Properties predicted by machine learning for known or invented materials.

ML-r2SCAN on a learned potential's paths predicts that vacancy-mediated oxygen self-diffusion in Gd₂PoO₂ in I4/mmm (path: the easiest) has a migration barrier of 1.00 eV. ML-DFT-r2SCAN predicts that a-SiO₂/a-HfO₂ (oxide layer: 75% Ti + 25% Ca) (remark: a learned potential made the glass; this method failed a lab check; the HfO2 is largely crystalline) has a ΔVt of -0.266 V. ML-r2SCAN+rVV10 with HSE06 band edges gives the monoclinic Pt₆Si₅(001)/cubic ScNiBi(110) interface (remark: this method failed a lab check) an n-type Schottky barrier of 0.23 eV. ML-r2SCAN with hybrid band edges predicts that amorphous Ga0.6Al0.4O1.5 on GaAs (remark: a learned potential made the glass; this method failed a lab check) has an electron barrier height of 0.52 eV. ML-DFT-r2SCAN gives AlGaAs₂(110) covered by Ti₃Pt an interface energy E_int of 0.40 J/m^2. ML-r2SCAN+rVV10 predicts that PtTe/ML PtSe₂ has a work of separation without relaxation of 0.35 J/m^2. ML-r2SCAN+rVV10 with HSE06 band edges predicts that rhombohedral MgPdF₆(0001)/SrPtF₆(011̄2) [R3̄] has a hole barrier from the film into the substrate of -2.03 eV. ML-DFT-r2SCAN gives ZnVIn6 in Pbcn a modulus of rigidity (G) of 26.5 GPa.